# Properties predicted by machine learning (not calculations)

Task: estimate the ML-r²SCAN and r²SCAN+rVV10 result for Al1 Cs1 Hg1 Se3 in No. 15.
Answer: static relative permittivity 11.2

Task: estimate the ML-r²SCAN and r²SCAN+rVV10 result for Mg2 Mo1 S4 in No. 121.
Answer: static relative permittivity 7.6

Q: What does ML-r²SCAN and r²SCAN+rVV10 give for Ba1 Cd1 Sr2 Te4 in No. 10?
A: The static relative permittivity is 17.0.

Q: What does ML-r2SCAN give for Al1 Ga7 Hg1 Li8 S24 Zn7 in No. 9?
A: The static relative permittivity is 8.6.

Task: estimate the ML-r2SCAN result for Cl2 I3 Nd15 O20 in No. 55.
Answer: static relative permittivity 15.9

Q: What does ML-r²SCANh give for beta-Ca3Al2N4?
A: The static relative permittivity is 16.7.

Task: estimate the ML-r²SCAN+U and HSE06 result for Ag2 Al8 Ca14 Fe8 O39 in No. 14.
Answer: static relative permittivity 16.8

Q: What does ML-r2SCAN give for Bi1 Ge2 Se4 Tl1 in No. 26?
A: The static relative permittivity is 44.5.